{"formula": "monoclinic K2NaLaO3 (potassium sodium lanthanum oxide)", "sg": "P21/c, no. 14", "case": "(0 0 1) surface plane, from the bulk band edges", "xc": "ML-hybrid DFT (HSE06)", "ionization potential (IP) [eV]": 3.2}
{"formula": "trigonal La3PaP2N8", "sg": "P-3m1, no. 164", "xc": "ML-hybrid DFT (HSE06)", "estimated bandgap energy [eV]": 2.7}
{"formula": "triclinic C19H24N4O3", "sg": "P1, no. 1", "xc": "ML-r2SCAN+rVV10", "hole effective mass [m_e]": 11}
{"formula": "cubic Pt(111) on a monoclinic Li3TaO4(001) substrate", "xc": "ML-r2SCAN+rVV10 with HSE06 band edges", "remark": "this method failed a lab check", "φBn [eV]": 3.0}
{"formula": "tetragonal Zn4ScTh3N8 (zinc scandium thorium nitride)", "sg": "P-4m2, no. 115", "xc": "ML-DFT (r2SCAN)", "ΔEf [eV atom⁻¹]": -1.1}
{"formula": "cubic K6MgBr8 (potassium magnesium bromide)", "sg": "Fm-3m, no. 225", "xc": "ML-r2SCAN+rVV10", "average electron effective mass [m_e]": 0.4}
{"formula": "PbTi0.75Hf0.25O3/Pb0.5Sr0.5SnO3 heterostructure, (001) orientation, at the in-plane lattice constant of KTaO3", "xc": "an ML model of a dielectric-dependent hybrid + spin-orbit coupling", "remark": "this method failed a lab check", "conduction band offset of Sr0.5Pb0.5SnO3 with respect to PbHf0.25Ti0.75O3 [eV]": 0.5}
{"formula": "orthorhombic LaRu2GeN", "sg": "Imm2, no. 44", "xc": "ML-DFT (r2SCAN)", "ΔEf [eV atom⁻¹]": -0.7}